Task: estimate the ML-r2SCAN+rVV10 and r2SCAN result for AgInSnO4 [I-4].
Answer: maximum longitudinal piezoelectric voltage coefficient 154 mV m/N